Estimates, from a fitted model

# ML-estimated melting point T_m [kelvins]; ML-estimated highest phonon frequency [cm⁻¹]; ML-estimated compression modulus [GPa]; ML-estimated Young modulus [GPa]
NaPb2 | 654 135 29.4 23
K3SmI6 | 865 155 10.9 14
Tb6Fe2Ag | 1045 168 53 51
YbSn5 [P6/mmm, No. 191] | 799 158 51 58
ReAg3Sb2Te4Se4 | 859 239 38.9 39
RbSrF3 [Pm-3m] | 1372 322 42.7 56
Yb3SGe2 | 1669 269 74 100
Sn0.05Cu3Se4Sb0.95 | 894 219 62 58